| Compound | Symmetry | System | Method | Remark | Result |
|---|---|---|---|---|---|
| hexagonal SZn | P6$_3$/mmc | substitutional P impurity at the S site (PS) | an ML model of the study of a defect (r²SCAN+rVV10, against HSE06's band edges, with one trapped carrier's self-interaction removed) | further charges may be stable | defect formation energy (DFE) with E$_F$ at the center of the band gap, under defect-favoring growth conditions 0.72 eV |
| Ge2TeSe | R3m | Ca on Te's site, in the growth that favours it most | ML-r²SCAN+rVV10 with HSE06 band edges | further charges may be stable | formation energy (E$_F$ = E$_g$/2) 1.74 eV |
| SrMgGe2O6 | C2/c | F on O's site, in the growth that favours it most | ML-r²SCAN with HSE06 band edges | further charges may be stable | formation energy (E$_F$ = E$_g$/2) 0.28 eV |
| La2Si2O7 | P21/c | La vacancy, in the growth that favours it most | ML-r²SCAN with HSE06 band edges | further charges may be stable | formation energy (E$_F$ = E$_g$/2) 0.77 eV |
| CdSb2O6 | C2/m | interstitial H, in the growth that favours it most | ML-r²SCAN with HSE06 band edges | further charges may be stable | formation energy (E$_F$ = E$_g$/2) -0.74 eV |
| trigonal Ga$_3$S$_6$Sc | P3$_1$ | vacancy on the S sublattice (VS), in the growth that favours it most | ML-r²SCAN with HSE06 band edges | further charges may be stable | formation energy (E$_F$ = E$_g$/2) 1.33 eV |
| trigonal Al$_2$AsMgSbSe$_4$ | P3m1 | H at an interstitial site (H$_{i}$) | an ML model of the study of a defect (r²SCAN+rVV10, against HSE06's band edges) | further charges may be stable | defect formation energy (DFE) with E$_F$ at the center of the band gap, under defect-favoring growth conditions 1.19 eV |
| triclinic GeLiSe$_2$ | P-1 | substitutional P impurity at the Se site (PSe), in the growth that favours it most | ML-r²SCAN with HSE06 band edges | further charges may be stable | formation energy (E$_F$ = E$_g$/2) 0.87 eV |
| Ga2Mg4O9 | P-3c1 | O vacancy | an ML model of the study of a defect (r²SCAN, against HSE06's band edges) | further charges may be stable | defect formation energy (DFE) with E$_F$ at the center of the band gap, under defect-favoring growth conditions 1.02 eV |
| cubic O$_6$ScY$_3$ | Ia-3 | substitutional C impurity at the O site (CO), in the growth that favours it most | ML-r²SCAN with HSE06 band edges | further charges may be stable | formation energy (E$_F$ = E$_g$/2) 3.29 eV |
| cubic GeO$_6$Se$_2$ | Pa-3 | substitutional Cl impurity at the O site (ClO), in the growth that favours it most | ML-r²SCAN with HSE06 band edges | further charges may be stable | formation energy (E$_F$ = E$_g$/2) 2.39 eV |
| orthorhombic Al$_2$Ba$_3$F$_{12}$ | Pnnm | substitutional Ti impurity at the Al site (TiAl), in the growth that favours it most | ML-r²SCAN with HSE06 band edges | further charges may be stable | formation energy (E$_F$ = E$_g$/2) 0.24 eV |
| CaBi2HfO6 | R3 | interstitial H, in the growth that favours it most | ML-r²SCAN with HSE06 band edges | further charges may be stable | formation energy (E$_F$ = E$_g$/2) 0.61 eV |
| BaSe3 | P-421m | As on Se's site, in the growth that favours it most | ML-r²SCAN+rVV10 with HSE06 band edges | further charges may be stable | formation energy (E$_F$ = E$_g$/2) 0.84 eV |
| hexagonal MoSe$_2$ | P6$_3$/mmc | substitutional Os impurity at the Mo site (OsMo), in the growth that favours it most | ML-r²SCAN+rVV10 with HSE06 band edges | further charges may be stable | formation energy (E$_F$ = E$_g$/2) 1.03 eV |
| tetragonal As$_2$Zn | P4$_3$2$_1$2 | substitutional O impurity at the As site (OAs), in the growth that favours it most | ML-r²SCAN with HSE06 band edges | further charges may be stable | formation energy (E$_F$ = E$_g$/2) 2.33 eV |
| monoclinic As$_4$S$_4$ | P2$_1$/c | substitutional Ga impurity at the As site (GaAs) | an ML model of the study of a defect (r²SCAN+rVV10, against HSE06's band edges) | further charges may be stable | defect formation energy (DFE) with E$_F$ at the center of the band gap, under defect-favoring growth conditions 1.32 eV |
| tetragonal MgO$_4$Sb$_2$ | P4$_2$/mbc | substitutional C impurity at the O site (CO), in the growth that favours it most | ML-r²SCAN with HSE06 band edges | further charges may be stable | formation energy (E$_F$ = E$_g$/2) 4.76 eV |
| monoclinic F$_{15}$YZr$_3$ | C2/c | antisite F on the Y sublattice (FY), in the growth that favours it most | ML-r²SCAN with HSE06 band edges | further charges may be stable | formation energy (E$_F$ = E$_g$/2) 2.21 eV |
| CdSiO3 | P21/c | Li on Cd's site, in the growth that favours it most | ML-r²SCAN with HSE06 band edges | further charges may be stable | formation energy (E$_F$ = E$_g$/2) 0.93 eV |
| monoclinic CuSTeY | P2$_1$/c | substitutional N impurity at the S site (NS), in the growth that favours it most | ML-r²SCAN with HSE06 band edges | further charges may be stable | formation energy (E$_F$ = E$_g$/2) 1.83 eV |
| monoclinic Ba$_3$In$_2$P$_4$ | C2/c | substitutional Hf impurity at the In site (HfIn), in the growth that favours it most | ML-r²SCAN+rVV10 with HSE06 band edges | further charges may be stable | formation energy (E$_F$ = E$_g$/2) 0.92 eV |
| trigonal AlO$_6$ScTe | P-31c | substitutional Pd impurity at the Al site (PdAl), in the growth that favours it most | ML-r²SCAN with HSE06 band edges | further charges may be stable | formation energy (E$_F$ = E$_g$/2) 0.95 eV |
| orthorhombic Al$_3$CdSb$_3$Te | Pmm2 | Zn at an interstitial site (Zn$_{i}$) | an ML model of the study of a defect (r²SCAN, against HSE06's band edges) | further charges may be stable | defect formation energy (DFE) with E$_F$ at the center of the band gap, under defect-favoring growth conditions 2.06 eV |
| trigonal F$_6$Na$_2$Pb | P-31m | F self-interstitial (F$_{i}$), in the growth that favours it most | ML-r²SCAN with HSE06 band edges | further charges may be stable | formation energy (E$_F$ = E$_g$/2) 1.96 eV |
| monoclinic Ag$_3$Ca$_{12}$P$_{11}$Si$_4$ | Cm | H at an interstitial site (H$_{i}$), in the growth that favours it most | ML-r²SCAN with HSE06 band edges | further charges may be stable | formation energy (E$_F$ = E$_g$/2) 0.90 eV |
| monoclinic CoP$_2$ | P2$_1$/c | substitutional C impurity at the P site (CP), in the growth that favours it most | ML-r²SCAN with HSE06 band edges | further charges may be stable | formation energy (E$_F$ = E$_g$/2) 2.92 eV |
| triclinic BaO$_9$Si$_3$Sr$_2$ | P-1 | substitutional Li impurity at the Sr site (LiSr), in the growth that favours it most | ML-r²SCAN with HSE06 band edges | further charges may be stable | formation energy (E$_F$ = E$_g$/2) 0.27 eV |
| trigonal O$_2$Pt | P-3m1 | Li at an interstitial site (Li$_{i}$), in the growth that favours it most | ML-r²SCAN+rVV10 with HSE06 band edges | further charges may be stable | formation energy (E$_F$ = E$_g$/2) 0.84 eV |
| orthorhombic BiFO$_2$Sr | Cmcm | vanadium at an interstitial site, in the growth that favours it most | ML-r²SCAN with HSE06 band edges | further charges may be stable | formation energy (E$_F$ = E$_g$/2) 4.04 eV |
| monoclinic MgNi$_7$O$_8$ | C2/m | H at an interstitial site (H$_{i}$) | an ML model of the study of a defect (r²SCAN, against HSE06's band edges) | further charges may be stable | defect formation energy (DFE) with E$_F$ at the center of the band gap, under defect-favoring growth conditions 2.29 eV |
| hexagonal MoS$_2$ | P6$_3$/mmc | substitutional vanadium impurity at the Mo site | an ML model of the study of a defect (r²SCAN+rVV10, against HSE06's band edges) | further charges may be stable | defect formation energy (DFE) with E$_F$ at the center of the band gap, under defect-favoring growth conditions -0.27 eV |